Surrogate-model predictions

Crystal; Space group; System; Functional; Remark; Result
corundum Al2O3; R-3c, No. 167; P–vacancy pair moving on the Al sublattice, -1 charge state; estimated r2SCAN; -; migration barrier 2.82 eV
diamond (C); -; interstitial K atom paired with an interstitial vanadium atom; ML-predicted HSE06; shallow levels aren't counted; (+1/0) donor level above the valence band 3.4 eV
zincblende BAs; -; N substitutional on As paired with an interstitial C atom; estimated HSE06; -; E_bind (energy released on pairing) for N_As (q = 0) + C_i (q = +2) → (N_As–C_i) (q = +2) 1.83 eV
m-ZrO2; -; Sc substitutional on Zr paired with interstitial O; ML-estimated HSE06; -; E_bind (energy released on pairing) for Fermi level at the conduction band minimum -0.22 eV
zincblende ZnSe; F-43m, No. 216; Ta substitutional on Zn paired with an interstitial N atom; estimated HSE06; shallow levels aren't counted; (+1/0) donor level above the valence band 0.49 eV
hexagonal La2O3; -; Nb substitutional on La paired with an interstitial H atom; surrogate HSE06; -; E_bind (energy released on pairing) for Fermi level at the conduction band minimum 0.14 eV
zincblende CdTe; F-43m, No. 216; F substitutional on Te paired with a Sc substitutional on Cd; estimated HSE06; -; E_bind (energy released on pairing) for F_Te (q = -1) + Sc_Cd (q = +1) → (F_Te–Sc_Cd) (q = 0) 0.71 eV
β-Si3N4; P63/m, No. 176; interstitial Mg diffusion, neutral; estimated HSE06; -; migration barrier 0.35 eV